K0.17Se0.77S0.06 glass | ML-r2SCAN with HSE06's shift (remark: a learned potential made the glass; this method failed a lab check) | estimated Tauc gap: 1.6 eV